formula & functional & remark & Young's modulus E [GPa] \\
\hline
a-Sn-Ge-Zn-O (cation ratio Sn:Ge:Zn = 64:21:15) & ML-r2SCAN+rVV10 & a learned potential made the glass & 111 \\
a-In-La-Sn-Ga-O (cation ratio In:La:Sn:Ga = 43:36:11:10) & ML-r2SCAN+rVV10 & a learned potential made the glass & 94 \\
amorphous germanium-arsenic-sulfur (38 at.% Ge, 15 at.% As and 47 at.% S) & ML-r2SCAN+rVV10 & a learned potential made the glass & 30.2 \\
amorphous Nb48Si26Y26 oxynitride with 13% N & ML-r2SCAN+rVV10 & a learned potential made the glass & 97 \\
a-Ti$_9$H (ρ = 2.372 g/cm³) & ML-r2SCAN+rVV10 & a learned potential made the glass & 104 \\
amorphous Sn64Si18Zn18 oxide & ML-r2SCAN+rVV10 & a learned potential made the glass & 109 \\
a-La-Ti-Y-Si-O (cation ratio La:Ti:Y:Si = 54:18:15:13) & ML-r2SCAN+rVV10 & a learned potential made the glass & 88 \\
amorphous zirconium-boron alloy (77 at.% Zr and 23 at.% B) & ML-r2SCAN & a learned potential made the glass; the modulus is about 15% above a fully relaxed glass's & 90 \\
a-Zr-Al-Ta-W-O (cation ratio Zr:Al:Ta:W = 50:25:18:7) & ML-r2SCAN+rVV10 & a learned potential made the glass & 120 \\
amorphous arsenic-antimony-selenium-sulfur (67 at.% As, 3 at.% Sb, 11 at.% Se and 19 at.% S) & ML-r2SCAN+rVV10 & a learned potential made the glass & 21.4 \\
amorphous arsenic-tellurium-selenium (21 at.% As, 4 at.% Te and 75 at.% Se) & ML-r2SCAN+rVV10 & a learned potential made the glass & 13.4 \\
amorphous cobalt-nitrogen-hydrogen (57 at.% Co, 18 at.% N and 25 at.% H, ρ = 1.816 g/cm³) & ML-r2SCAN+rVV10 & a learned potential made the glass & 115 \\